Neural-network predictions for real and hypothetical materials (not calculations):

| Compound | Theory | Remark | Result |
|---|---|---|---|
| a-GaSiTeSe (atomic ratio Ga:Si:Te:Se = 14:12:53:21) | ML-HSE06 hybrid DFT | a learned potential made the glass | estimated energy gap excluding band tails 1.6 eV |
| a-Si–La–Ti–O–N (27.3 at.% Si, 7.6 at.% La, 1.5 at.% Ti, 52.8 at.% O and 10.8 at.% N) | ML-HSE06 hybrid DFT | a learned potential made the glass | estimated energy gap including band tails 4.2 eV |
| a-SiAsSbS (atomic ratio Si:As:Sb:S = 3:23:3:71) | ML-r2SCAN+D3 | a learned potential made the glass | estimated energy gap excluding band tails 2.1 eV |
| a-GeSbSeS (atomic ratio Ge:Sb:Se:S = 24:27:43:6) | ML-HSE06 hybrid DFT | a learned potential made the glass | estimated energy gap excluding band tails 1.7 eV |
| a-GaSiSbS (atomic ratio Ga:Si:Sb:S = 6:3:6:85) | ML-r2SCAN+D3 | a learned potential made the glass | estimated energy gap excluding band tails 1.8 eV |
| amorphous Al55Ti30Se15 oxide | ML-HSE06 hybrid DFT | a learned potential made the glass | estimated energy gap including band tails 4.2 eV |
| a-AlSiSe (atomic ratio Al:Si:Se = 36:7:57) | ML-r2SCAN+D3 | a learned potential made the glass | estimated energy gap excluding band tails 2.5 eV |
| a-GeSbTeSe (atomic ratio Ge:Sb:Te:Se = 22:7:60:11) | ML-HSE06 hybrid DFT | a learned potential made the glass | estimated energy gap excluding band tails 1.3 eV |
| a-Y₁₉Si₁₇.₅O₆₃.₅ | ML-r2SCAN meta-GGA | a learned potential made the glass | estimated energy gap including band tails 4.6 eV |
| amorphous Ge13Sb3Se84 | ML-HSE06 hybrid DFT | a learned potential made the glass | estimated energy gap excluding band tails 2.2 eV |
| amorphous Si87Y13 oxynitride with 8% N | ML-HSE06 hybrid DFT | a learned potential made the glass | estimated energy gap including band tails 5.2 eV |
| a-GeAsTeSe (atomic ratio Ge:As:Te:Se = 42:20:19:19) | ML-HSE06 hybrid DFT | a learned potential made the glass | estimated energy gap excluding band tails 1.5 eV |
| amorphous La54Si41Sc5 oxynitride with 21% N | ML-r2SCAN meta-GGA | a learned potential made the glass | estimated energy gap including band tails 3.3 eV |
| amorphous Si80Al20 oxide | ML-r2SCAN meta-GGA | a learned potential made the glass | estimated energy gap including band tails 5.0 eV |
| amorphous Al65Ga35 oxide | ML-r2SCAN meta-GGA | a learned potential made the glass | estimated energy gap including band tails 3.6 eV |
| a-GaGeAsTeSe (atomic ratio Ga:Ge:As:Te:Se = 10:19:16:51:4) | ML-HSE06 hybrid DFT | a learned potential made the glass | estimated energy gap excluding band tails 1.4 eV |